Predictions of a model fitted to DFT for real and hypothetical materials:

ML-r2SCAN+rVV10 run on Cl₆HfZr₂ (space group Cm) finished: CBM effective mass = 1.78 m_0